# Neural-network predictions (not simulated directly)

Crystal, Space group, Functional, Remark, Result
LaGa3O3, R3m, ML-r²SCAN, -, formation energy per atom -1.9 eV/atom
"a-Se-Si-Ge (23 at.% Si and 15 at.% Ge, balance Se)", -, ML-r2SCAN+D3, a learned potential made the glass, energy of formation per atom -0.3 eV/atom
tetragonal LaMg, No. 129, ML-r²SCAN, -, formation energy per atom -0.1 eV/atom
rhombohedral Cd₂TcCl₆, No. 148, ML-r2SCAN+rVV10, -, rigidity modulus 10 GPa